Surrogate-model predictions

compound	theory	work of separation W_sep [J/m²]
tetragonal MnIr(110) grown on C15 HfMo2(110)	surrogate r²SCAN+rVV10	4.65